Formula & Space group & Case & Theory & Remark & Result \\
\hline
Cu(111)/1L-PtS2 junction & - & - & ML-r2SCAN+rVV10 & - & unrelaxed work of separation 1.34 J/m² \\
cubic LaZn(110)/tetragonal TiGa3(101) interface, fit 4 & - & - & ML-r2SCAN+rVV10 & this method failed a lab check & work of separation 2.59 J/m² \\
Mg1 Mo2 Ti4 & I4/mmm, tetragonal & - & ML-r²SCAN & - & shear modulus 45.7 GPa \\
a-Bi0.43S0.22Se0.19Te0.16 & - & - & ML-r2SCAN with HSE06's shift & a learned potential made the glass; this method failed a lab check & predicted Tauc gap 1.18 eV \\
amorphous Te67Ta24La9 oxynitride with 39% N & - & - & ML-r²SCAN & a learned potential made the glass & formation energy -1.43 eV/atom \\
Ca1 Ga3(001) slab & C2/m, monoclinic & - & an ML model of the study of adsorption in HSE06+D4 (starting from r2SCAN's structures) & - & adsorption energy of H by HSE06+D4 -0.25 eV \\
B1 P2 Rb3(110) slab & C2/c, monoclinic & from the bulk band edges & ML-r2SCAN+rVV10 & - & ionization potential 3.00 eV \\
C18H14N4OS & P21 & - & ML-r²SCAN & - & mean linear thermal expansion at 300 K 21.4 ppm/K \\
Ba2 Ir1 Nb1 O6 & R-3m, rhombohedral & - & ML-r²SCAN & - & electronic permittivity 6.37 \\
ordered AgIn0.5Ga0.5O2 & P-3m1, trigonal & - & ML-HSE & - & predicted band gap 1.74 eV \\
Cu5 Gd7 Ni7 Pd4 & Cmcm, orthorhombic & - & ML-r²SCAN & - & bulk modulus 111 GPa \\
interface of La0.5Y0.5Al0.75Sc0.25O3 with AgTaO3 grown on Na0.5Ag0.5Ta0.5Nb0.5O3(001) & - & - & an ML model of a dielectric-dependent hybrid + SOC & this method failed a lab check & electron barrier from the first layer into the second -2.81 eV \\
ordered MgSn0.5Ge0.5As0.0625P1.9375(1-10) slab & P1, triclinic & - & ML-r²SCAN & - & surface energy 0.81 J/m2 \\
Pb16H14CdN2O6 & C2/c & - & ML-r2SCAN+rVV10 & - & hole mass 1.41 m_e \\
Fe0.67Mg0.33 metallic glass (ρ = 2.484 g/cm³) & - & - & ML-r2SCAN+rVV10 & a learned potential made the glass & formation energy 0.30 eV/atom \\
WIr3/CdZnTe2(001) interface & - & - & ML-r²SCAN & - & interface energy 1.57 J/m² \\